We used a machine-learned model to estimate what the named method would give for every value below; these are not calculations or measurements. Some random noise has been added.

Here the pair binding energy (neutral defects, positive = bound) for N incorporated on the Si sublattice next to Cd incorporated on the Si sublattice (N_Si–Cd_Si) in zinc-blende SiGe (ordered alloy structure) is given by ML-predicted HSE as about 1.4 eV.
Based on ML-predicted HSE, the E$_b$ (positive = bound) for neutral pair from neutral constituents for a Hf interstitial defect complexed with a Cl interstitial defect in silicon is estimated at 0.6 eV.
The binding energy (positive if they attract) (between neutral defects) for Al on Ge's site next to interstitial Ni in diamond-cubic Ge (Fd-3m), according to ML-predicted HSE, is 1.2 eV.
The binding energy for neutral defects (positive if bound) obtained with ML-predicted HSE for the Nb_Ge–S_i center in germanium is 1.69 eV.
The predicted association energy for neutral defects (positive = bound) for La on Si's site next to interstitial Cu in zinc-blende SiGe (F-43m, an ordered alloy), using ML-predicted HSE, is 2.23 eV.
The ML-predicted HSE number for the sequential binding energy (energy with which the preformed neutral cluster holds one further neutral interstitial) of a vacancy with four Zn on neighbouring lattice sites in diamond cubic Si (Fd-3m) with an interstitial Na atom attached is about 2.9 eV.
Property: binding energy (positive if they attract) (between neutral defects); system: a pair made of interstitial Ag and interstitial Na (Ag_i–Na_i) in germanium; ML-predicted HSE value: 0.95 eV.
Density functional theory with ML-predicted HSE puts the total complex binding energy (summed formation energies of the neutral constituents minus that of the neutral cluster) for the dopant-decorated vacancy In2BiV in Si-I at 5.22 eV.
For the Sc_Si–Br_Ge pair in zinc blende SiGe (compositionally ordered alloy), the binding energy (positive if they attract) (between neutral defects) at the ML-predicted HSE level of theory is about 3.2 eV.
We report the ML-predicted HSE binding energy of the added interstitial for interstitial S trapped by a dopant-vacancy complex of composition As3V in diamond-cubic Ge (Fd-3m) (remark: all defects neutral) as about 1.3 eV.
Modelling a vacancy of Si next to Sn on Si's site in zinc-blende SiGe (F-43m, an ordered alloy) with ML-predicted HSE, one finds that the complex binding energy (neutral pair from neutral constituents, energy released on pairing) is 0.6 eV.
For As on Ge's site next to interstitial Pd in diamond-cubic Ge (Fd-3m), the complex binding energy (neutral defects, > 0 is attractive) expected from ML-predicted HSE is 0.3 eV.
The total binding energy that ML-predicted HSE assigns to a cluster of one Mg and three Bi substituted next to a vacancy in diamond cubic Si (Fd-3m) (remark: all defects neutral) is 7.6 eV.
The ML-predicted HSE functional places the binding energy E$_b$ (neutral pair from neutral constituents, > 0 is attractive) for a F–Pd defect pair (F$_\text{Ge}$–Pd$_\text{i}$) in zinc-blende Si$_{0.5}$Ge$_{0.5}$ (ordered alloy structure) at 2.5 eV.
Question: For the As–Sr complex (As_Si–Sr_Si) in Si (elemental silicon), what is the pairing energy (neutral defects, > 0 is attractive) in ML-predicted HSE? Answer: 1.9 eV.
